Predictions of a model fitted to DFT

According to ML-r2SCAN+rVV10, tetragonal Sr2ScO3Cl (P-42_1m) has a hole density-of-states effective mass of 5.7 mₑ. According to ML-r2SCAN, tetragonal intermetallic Pt3Ni (P4_2/mnm) has a small-sphere absorption in water over the 700–1350 nm range of 2.41 μm²/μm³. At the ML-r2SCAN+rVV10 shifted to the HSE06 gap level, Li4HfSe4 (I-42m) shows an estimated onset energy in excess of the band gap Eg of 0.226 eV. At the ML-r2SCAN level, tetragonal intermetallic TiAl3 (I4/mmm) shows a second-order elastic constant C66 of 133.6 GPa. At the ML-r2SCAN level, Ba5LaPt4 (C2/m) shows an interband part of Im ε(ω) at a photon energy of 1.25 eV of 14.2. At the ML-r2SCAN level, trigonal Hf2ZrSnC2 (hafnium zirconium tin carbide) (P3m1) shows a small-sphere absorption in water over the 700–1350 nm range of 6.66 μm²/μm³. At the ML-r2SCAN level, tetragonal GeIrO4 (I4_1md) shows a highest magnetic moment on any atom of 0.324 Bohr magnetons. According to ML-r2SCAN+rVV10 with HSE06 band edges, P on Sb's site in Ga4Sb3P (P-43m) (in the growth that favours it most) (remark: further charges may be stable) has a defect formation energy at the valence band maximum (q = 0) of 0.03 eV.